{"formula": "cubic CsPbCl3(100) covered by orthorhombic ZnSiN2(010)", "xc": "ML-r2SCAN+rVV10 with HSE06 band edges", "valence offset (film less substrate) [eV]": -1.58}
{"formula": "orthorhombic BiTaO4(010) covered by tetragonal Ga2Te5(101)", "xc": "ML-r2SCAN+rVV10 with HSE06 band edges", "valence offset (film less substrate) [eV]": 1.65}
{"formula": "tetragonal BAsO4(100) covered by tetragonal Ga2Te5(101)", "xc": "ML-r2SCAN+rVV10 with HSE06 band edges", "valence offset (film less substrate) [eV]": 5.62}
{"formula": "cubic CuI(110) covered by rhombohedral RbIO3(11-20)", "xc": "ML-r2SCAN+rVV10 with HSE06 band edges", "valence offset (film less substrate) [eV]": -2.25}